Machine-learning estimates for real and hypothetical materials (not calculations).

formula	method	remark	result
CaSnO3/LaAl0.5Y0.5O3 (substrate: KTa0.5Sb0.5O3(001))	an ML model of a dielectric-dependent hybrid with spin–orbit coupling	this method failed a lab check	valence-band edge of CaSnO3 above that of LaAl0.5Y0.5O3 -0.77 eV
β-Al1.5In0.25Ga0.25O3/β-In0.5Ga1.5O3 (substrate: β-Al1.25In0.5Ga0.25O3(001))	an ML model of a dielectric-dependent hybrid with spin–orbit coupling	this method failed a lab check	valence-band edge of β-Al1.5In0.25Ga0.25O3 above that of β-In0.5Ga1.5O3 -0.40 eV
β-Al0.75In0.25GaO3/β-Al0.5In0.25Ga1.25O3 on β-Ga2O3(001)	an ML model of a dielectric-dependent hybrid with spin–orbit coupling	this method failed a lab check	valence-band edge of β-Al0.75In0.25GaO3 above that of β-Al0.5In0.25Ga1.25O3 -0.09 eV
CaZr0.5Ge0.5O3/Sr0.5Ca0.5ZrO3 (substrate: PbZr0.75Ti0.25O3(001))	an ML model of a dielectric-dependent hybrid with spin–orbit coupling	this method failed a lab check	valence-band edge of CaZr0.5Ge0.5O3 above that of Sr0.5Ca0.5ZrO3 0.12 eV
SrGeO3/SrTiO3 (substrate: CaSnO3(001))	an ML model of a dielectric-dependent hybrid with spin–orbit coupling	this method failed a lab check	valence-band edge of SrGeO3 above that of SrTiO3 -0.16 eV
La0.5Bi0.5Al0.25Sc0.75O3/KTa0.5Nb0.5O3 (substrate: KTa0.75Sb0.25O3(001))	an ML model of a dielectric-dependent hybrid with spin–orbit coupling	this method failed a lab check	valence-band edge of La0.5Bi0.5Al0.25Sc0.75O3 above that of KTa0.5Nb0.5O3 0.83 eV
NaTaO3/KNbO3 (substrate: PbHf0.25Sn0.75O3(001))	an ML model of a dielectric-dependent hybrid with spin–orbit coupling	this method failed a lab check	valence-band edge of NaTaO3 above that of KNbO3 -0.19 eV
NaNbO3/Ba0.5Sr0.5TiO3 (substrate: SrTiO3(001))	an ML model of a dielectric-dependent hybrid with spin–orbit coupling	this method failed a lab check	valence-band edge of NaNbO3 above that of Ba0.5Sr0.5TiO3 -0.43 eV